Calculated results with some random noise added

Task: estimate the approximate HSE06 result for Ti on Al's site next to Y on Al's site in wurtzite AlN.
Answer: +1/0 ionization level above the VBM 3.83 eV

Task: estimate the approximate HSE06 result for O on C's site next to S on C's site in 4H-SiC.
Answer: E(+2/+1) − E_VBM 2.42 eV

Task: estimate the approximate HSE06 result for Ta on the Hf sublattice paired with Si on the Hf sublattice at nearest-neighbour distance in HfO2 in Pca21.
Answer: transition level above valence band (-1/-2) 5.43 eV